All values below are estimates from a machine-learned model of what the named method would give, not calculations or measurements. Some random noise has been added.

For the minimum segregation energy (interface minus semiconductor interior, at the most favourable site) of one C atom in place of a host Si atom at the interface between Hf2Au and Si(110) (remark: an idealized interface), ML-predicted r2SCAN yields -1.9 eV.
For the relaxed work of separation of the In(101)/TiSi-ended Mn5Si3-type Ti5Si3(10-11) interface with Zr at 2.5 atoms per nm² (remark: this method has passed no lab check, and failed one on pairs that react), ML-predicted r2SCAN+rVV10 yields about 2.2 J/m2.
Within the ML-predicted r2SCAN+rVV10 approximation, the separation energy per unit area (after relaxation, impurity kept on the side that minimizes the energy) for Ag(111) on Ta3N5(011) (pseudobrookite structure) with 6.2 H atoms per square nanometre where the two meet (remark: this method failed its lab check) takes the value about 0.68 J/m2.
ML-predicted HSE06 puts the pair binding strength (energy by which the neutral pair lies below its separate neutral constituents) for an added F atom on top of the layer as a nearest neighbour of P occupying one S site in monolayer WS2 at 2.7 eV.
Method: ML-predicted r2SCAN; property: dopant segregation energy (best interface site relative to the semiconductor interior, negative if the interface is preferred); structure: the H_i defect at the boundary between SiGe(001) and a film of NiSi2 (remark: an idealized interface); value: about -1.30 eV.
Question: For a single Li atom replacing Ge adjacent to As substituting for Si in SiGe (F-43m), what is the defect-pair binding energy (all species neutral, positive for attraction) in ML-predicted HSE06? Answer: about 2.2 eV.
Estimated relaxed separation energy per unit area for the Sr(111)/TaN-ended Ta2N(-12-11) (ε-Fe2N structure) junction incorporating 13.7 Mg atoms per square nanometre (remark: not checked against measurements) (ML-predicted r2SCAN): 1.3 J/m².
Method: ML-predicted r2SCAN; property: minimum segregation energy (interface minus semiconductor interior, at the most favourable site); structure: a substitutional P atom at the plane of contact between amorphous Hf0.5Zr0.5O1.45N0.36 and Si(001) (remark: an idealized interface; a learned potential made the glass); value: -1.0 eV.
In the ML-predicted HSE06 description of a dopant-vacancy complex of composition SnAs2V in silicon, the cluster binding energy (isolated neutral vacancy and dopants minus the neutral cluster) is 4.41 eV.
In the ML-predicted r2SCAN+rVV10 description of the W(110)/orthorhombic perovskite-type LaScO3(100) interface after the addition of S at 0.83 monolayer coverage (remark: this method failed a lab check: a work of adhesion's change between two substrates), the interfacial work of separation is about 0.8 J/m2.
The ML-predicted HSE06 number for the binding energy (cost of moving the two defects far apart, all species neutral) of O on the Ge sublattice directly beside one Cr atom in place of a host Si atom in SiGe is 2.3 eV.
ML-predicted HSE06 puts the neutral-pair binding energy for interstitial S immediately neighbouring Co on the Si sublattice in SiGe, ordered as zinc blende (the real alloy is random) at 1.1 eV.
Checked the ML-predicted HSE06 pairing energy (isolated neutral defects minus neutral pair, positive if bound) for Cl at an interstitial site with the C-on-Si substitution as its nearest neighbour in silicon and got about 0.11 eV.
